| Crystal | Space group | Case | Functional | Remark | Result |
|---|---|---|---|---|---|
| TeSnS | Pca21 | F on S's site, in the growth that favours it most | ML-r2SCAN with HSE06 band edges | further charges may be stable | formation energy with Fermi level in mid gap 0.7 eV |
| rhombohedral Mg3V2O8 | R-3m, No. 166 | nickel dopant on a magnesium site, optimal growth conditions for forming the defect | ML-r2SCAN with HSE06 band edges | further charges may be stable | formation energy with Fermi level in mid gap 0.2 eV |
| tetragonal Ca3BN3 | P4/mmm, No. 123 | lithium dopant on a calcium site, optimal growth conditions for forming the defect | ML-r2SCAN with HSE06 band edges | further charges may be stable | formation energy with Fermi level in mid gap 0.7 eV |
| monoclinic RbEu(SO4)2 | C2/c, No. 15 | hydrogen interstitial defect | an ML model of the study of a defect (r2SCAN, against HSE06's band edges) | further charges may be stable | defect's formation energy in mid-gap, under the growth that favours it 0.2 eV |